# A fitted model's guesses for real and hypothetical materials (not calculations)

ML-r²SCAN+rVV10 run on melt-quenched amorphous H₄₉C₃₂Mg₁₉ (1.798 g/cm3) (remark: a learned potential made the glass) finished: formation energy = -0.1 eV atom⁻¹
ML-r²SCAN+U run on Sm₇Mo₇O₃₀ (space group R3̄), (123̄2) face, from the bulk band edges (remark: 4f levels left out) finished: ionization potential = 5.4 eV